La3Ti3Ag3PdPb6 [P-1, triclinic] by ML-r²SCAN (remark: probably metallic, and in good metals electrons carry most of the heat) → minimum lattice thermal conductivity 0.46 W/(m K)
Hg4ZrSb3O13 [R3m, rhombohedral] by ML-r²SCAN → resistivity times mean free path along best axis 48 ×10⁻¹⁶ Ω m²